Task: estimate the ML-DFT-r2SCAN result for NbVIn4 [#216].
Answer: permittivity at 633 nm (ε2) 25.1